Machine-learning estimates, not calculations

{"formula": "baddeleyite-type hafnium oxide", "case": "As_Hf–F_i complex", "xc": "ML-predicted DFT-HSE06", "pairing energy (> 0 is attractive) for As_Hf¹⁺ + F_i⁰ ⇌ (As_Hf-F_i)¹⁺ [eV]": 0.3}